Ag2GeS3(100) covered by Ti2GaN(10-10) by ML-r2SCAN+rVV10 (remark: this method failed a lab check) => work of separation (WoS) 1.00 J m-2
hexagonal NbN(10-10) covered by MgSiN2(010) by ML-r2SCAN+rVV10 (remark: this method failed a lab check) => work of separation (WoS) 1.76 J m-2
hexagonal YSi2(10-10) covered by Ta2B(001) by ML-r2SCAN+rVV10 (remark: this method failed a lab check) => work of separation (WoS) 4.17 J m-2
P63/mmc Hf(0001) on P21/c Ba2TiO4(001), fit 2 by ML-r2SCAN+rVV10 (remark: this method failed a lab check) => work of separation (WoS) 1.27 J m-2
CaGa4O7(100) covered by hexagonal MoTe2(0001) by ML-r2SCAN+rVV10 (remark: this method failed a lab check) => work of separation (WoS) 0.48 J m-2
Cu2SnTe3(010) covered by MgTe2(110) by ML-r2SCAN+rVV10 (remark: this method failed a lab check) => work of separation (WoS) 0.53 J m-2
P-31m SrSb2O6(11-20) on Fd-3m Si(111) by ML-r2SCAN+rVV10 (remark: this method failed a lab check) => work of separation (WoS) 3.00 J m-2
BaCu2O2(100) covered by Ba3TiS5(001) by ML-r2SCAN+rVV10 (remark: this method failed a lab check) => work of separation (WoS) 1.03 J m-2
Pm(0001) covered by BeSe(110) by ML-r2SCAN+rVV10 (remark: this method failed a lab check) => work of separation (WoS) 1.65 J m-2
t-HfO2(001) covered by Si3Ge(112) [diamond structure (110)] by ML-r2SCAN+rVV10 (remark: this method failed a lab check) => work of separation (WoS) 1.35 J m-2
SrGa4O7(110) covered by SrPd2(110) by ML-r2SCAN+rVV10 (remark: this method failed a lab check) => work of separation (WoS) 2.14 J m-2
Cmc21 K2Se3(110) on Pmmn CrSBr(001) by ML-r2SCAN+rVV10 (remark: this method failed a lab check) => work of separation (WoS) 0.20 J m-2